Estimates, from a fitted model

For each compound: ML-estimated volume per atom [Å³]; ML-estimated formation enthalpy [eV per atom]
Cs2UZn3S6: 26.7 -1.44
RbPuAs2Yb7: 33.7 -0.59
UH9PdC3ClO: 10.92 -0.51
USbNaO6: 14.11 -2.47
Ir0.1Th0.9: 30.8 -0.27
U2SeBr2O10: 18.24 -2.03
TbInU2: 26.1 -0.21
CsPu2Cl5 (P2_1/c, #14): 29.5 -2.43
Cs2UTe3 (C2/m, #12): 43.9 -1.26
KNpB5O12F: 12.67 -2.71
La5Th2Cl9: 28.8 -2.17
Th2AlSi2: 22.7 -0.72
K6UMo4O18 (P-1): 17.23 -2.36
ThIrLa: 27.5 -0.67
NpSb2P2: 22.9 -0.54
Li2UAs2O9: 13.79 -2.23
Rb6U7S0.1W4.9O39 (P21): 17.39 -2.79
Na2U3MnO11: 13.30 -2.97
U4P6Ru7: 15.72 -0.94
Th0.25Sm0.75As: 25.9 -1.62
PuNa2: 36.7 0.09
U3Pb: 24.7 -0.06
RbLiUS3: 25.4 -1.73
In0.3Ga2.7Pu: 19.76 -0.49
K6U7W5O39: 16.64 -2.79
NpFeVO: 13.99 -1.34